{"formula": "Y-Rh-Ga-Cd compound Y2Rh4GaCd3", "sg": "P-4m2, No. 115", "xc": "ML-r2SCAN meta-GGA", "bulk modulus [GPa]": 113}